Er₂₄MnHg₃₂Ru₇ intermetallic [Im3̄m] by ML-r2SCAN → phonon-limited resistivity at 300 K 71 μΩ cm
CoIrIn₆ intermetallic [Cmmm] by ML-r2SCAN → phonon-limited resistivity at 300 K 30.6 μΩ cm
Ag₃Ga intermetallic [Fddd] by ML-r2SCAN → phonon-limited resistivity at 300 K 8.3 μΩ cm
manganese aluminum arsenide (Mn₅AlAs) [P4/mmm] by ML-PBEsol + spin-orbit coupling → phonon-limited resistivity at 300 K 73 μΩ cm
lanthanum nickel phosphide (LaNi₂P₂) [I4/mmm] by ML-PBEsol → phonon-limited resistivity at 300 K 34.9 μΩ cm
PtIr₂ intermetallic [Pnma] by ML-r2SCAN → phonon-limited resistivity at 300 K 13.6 μΩ cm
titanium cadmium carbide (Ti₃CdC₂) [P6₃/mmc] by ML-r2SCAN → phonon-limited resistivity at 300 K 17.9 μΩ cm
Sc15Mo9N7 [P-6m2] by ML-PBEsol → phonon-limited resistivity at 300 K 73 μΩ cm
La₆GeS₅ [C2/m] by ML-r2SCAN → phonon-limited resistivity at 300 K 25.4 μΩ cm
Mg2Co3Sb [R-3m] by ML-r2SCAN → phonon-limited resistivity at 300 K 35.4 μΩ cm
scandium calcium oxide (Sc₃CaO) [Pm3̄m] by ML-r2SCAN → phonon-limited resistivity at 300 K 39.1 μΩ cm
Zr48In7CuSiSn7 [R-3m] by ML-r2SCAN → phonon-limited resistivity at 300 K 120 μΩ cm
ordered Re₃Si₀.₆Ge₀.₄ [I4̄m2] by ML-PBEsol → phonon-limited resistivity at 300 K 128 μΩ cm
ReRh₃Au₁₆Al₄ intermetallic [P1] by ML-r2SCAN → phonon-limited resistivity at 300 K 28.8 μΩ cm
trivanadium tetrasulfide (V₃S₄) [R3̄m] by ML-PBEsol + spin-orbit coupling → phonon-limited resistivity at 300 K 128 μΩ cm
Mg₂Sc₇TaSi₃Os₈W₄ [Imm2] by ML-r2SCAN → phonon-limited resistivity at 300 K 43.5 μΩ cm
cobalt molybdenum tungsten nitride (Co₅Mo₂W₄N₅) [I4̄3m] by ML-PBEsol → phonon-limited resistivity at 300 K 84 μΩ cm
CaSc₅Zn₃Ga₃ intermetallic [P2/m] by ML-r2SCAN → phonon-limited resistivity at 300 K 74 μΩ cm
thorium aluminum hydride (Th₈Al₄H₁₁) [P4̄2m] by ML-r2SCAN → phonon-limited resistivity at 300 K 64 μΩ cm
Mg₂Al₆ZnPd intermetallic [P4/mmm] by ML-r2SCAN → phonon-limited resistivity at 300 K 10.1 μΩ cm
MgZn₂ intermetallic [P6₃/mmc] by ML-PBEsol → phonon-limited resistivity at 300 K 11.9 μΩ cm
MnIn intermetallic [P4/mmm] by ML-PBEsol → phonon-limited resistivity at 300 K 24.9 μΩ cm
SrScSi₄Ge₄ [P2/m] by ML-r2SCAN → phonon-limited resistivity at 300 K 52 μΩ cm
Ba₃Y₂Bi₂PdO₃ [P2/m] by ML-r2SCAN → phonon-limited resistivity at 300 K 63 μΩ cm
BaCoBi intermetallic [P4/nmm] by ML-r2SCAN → phonon-limited resistivity at 300 K 104 μΩ cm
yttrium zirconium niobium boride (YZrNbB₆) [R3m] by ML-r2SCAN → phonon-limited resistivity at 300 K 9.7 μΩ cm
lutetium hafnium nitride (LuHf₆N₈) [Fm3̄m] by ML-r2SCAN → phonon-limited resistivity at 300 K 17.3 μΩ cm
strontium cerium yttrium sulfide (Sr₄CeY₆S₄) [P6₃] by ML-r2SCAN → phonon-limited resistivity at 300 K 113 μΩ cm
PaNdIr intermetallic [P3̄m1] by ML-r2SCAN → phonon-limited resistivity at 300 K 76 μΩ cm
ZrSc₂TiNb₂C₆ [C2/m] by ML-PBEsol + spin-orbit coupling → phonon-limited resistivity at 300 K 21.6 μΩ cm
TiAg₂Te₈Ir₂Ru [I4/mmm] by ML-r2SCAN → phonon-limited resistivity at 300 K 109 μΩ cm
yttrium rhodium oxide (Y₈Rh₅O₁₂) [C2/m] by ML-PBEsol → phonon-limited resistivity at 300 K 47 μΩ cm